Machine-learning estimates, not calculations

With estimated HSE06, we obtain for the C_Mo-N_S pair in bulk 2H-MoS2 a neutral complex dissociation energy of 0.31 eV.